ML estimates (not simulated directly):

CaH2(011) on GaSb(110); ML-r²SCAN+rVV10 with HSE06 band edges; valence band offset ΔEv (positive if lower in GaSb): -2.4 eV
MoSe2(0001) on hexagonal GaN(11-20); ML-r²SCAN+rVV10 with HSE06 band edges; valence band offset ΔEv (positive if lower in GaN): 1.0 eV
TiO2(100) (P4_2/mnm) on 6H SiC(10-10); ML-r²SCAN+rVV10 with HSE06 band edges; valence band offset ΔEv (positive if lower in SiC): -1.5 eV
CdZnTe2(100) [zincblende (110)] on orthorhombic BiVO4(010); ML-r²SCAN+rVV10 with HSE06 band edges; valence band offset ΔEv (positive if lower in BiVO4): 2.7 eV